| crystal | space group | method | remark | predicted band gap [eV] |
|---|---|---|---|---|
| Er2MgTe4 | Cc | ML-r2SCAN+rVV10 | 4f levels left out | 1.21 |
| Ca5Rh2 | I422, no. 97 | ML-r²SCAN | - | 0.00 |
| AgPd2Si6 | Immm, no. 71 | ML-r²SCAN | - | 0.00 |
| Na3MnBr5 | P2, no. 3 | ML-r2SCAN+rVV10 | - | 3.62 |
| U6Co12Ge4C | Im-3m, no. 229 | ML-r²SCAN | - | 0.00 |
| Ba3La2O6 | P-3m1 | ML-r2SCAN0 | - | 5.19 |
| S3Mg2Al | P4/mmm, no. 123 | ML-r²SCAN | - | 0.00 |
| Y6BiP2As3 | C2/m, no. 12 | ML-r2SCAN+rVV10 | - | 0.00 |
| LaCoP3 | C222, no. 21 | ML-r²SCAN | - | 0.00 |
| Li2Si3Ge3Te8 | Pm-3m | ML-r2SCAN+rVV10 | - | 0.00 |
| Ru2Ir3Al2B5 | P3m1 | ML-r2SCAN+rVV10 | - | 0.00 |
| KLiAlSb | R3m | ML-r2SCAN+rVV10 | - | 0.54 |
| BeCo3Ga4 | I4/mmm, no. 139 | ML-r²SCAN | - | 0.00 |
| Sc10In2Ir3Au3N4 | P4/mmm | ML-r2SCAN+rVV10 | - | 0.00 |
| Rh2Ir2Pt | I4/mmm, no. 139 | ML-r²SCAN | - | 0.00 |
| Ta5SnB2 | Cmmm | ML-r²SCAN | - | 0.00 |
| Hf2PtGe2 | P4/mbm, no. 127 | ML-r²SCAN | - | 0.00 |
| ScNi3Zn2 | P6/mmm, no. 191 | ML-r²SCAN | - | 0.00 |
| Au5AlSn2 | C2/m, no. 12 | ML-r²SCAN | - | 0.00 |
| Cs2PuO3 | P1 | ML-r2SCAN+U | - | 1.65 |
| Al9Zn8In7As8S20 | C2/c, no. 15 | ML-r2SCANh | - | 2.27 |
| CaH(OH) | Pnma, no. 62 | ML-r²SCAN | - | 4.51 |
| CsIn2V3Se | R-3m, no. 166 | ML-r2SCAN+rVV10 | - | 0.00 |
| Ca5Fe6Co2SnPt3 | Immm, no. 71 | ML-r²SCAN | - | 0.00 |
| Cs2Pd9Pt4Rh2Se30 | Cm, no. 8 | ML-r2SCAN+rVV10 | - | 0.08 |
| Zn2SnSiSb4 | I-4 | ML-r²SCAN | - | 0.40 |
| Th5SbSe4 | Immm | ML-GGA-PBEsol | - | 0.00 |
| RbTh2V3O12 | C2/c, no. 15 | ML-r²SCAN | - | 3.66 |
| Pt3Os4Zn | Im-3m, no. 229 | ML-r²SCAN | - | 0.00 |
| VMoPd4 | P4/mmm, no. 123 | ML-r²SCAN | - | 0.00 |
| Ti5V9Au12S6 | R-3, no. 148 | ML-r²SCAN | - | 0.00 |
| Zn7Cu8TiO16 | R-3m | ML-r2SCAN+U | - | 0.00 |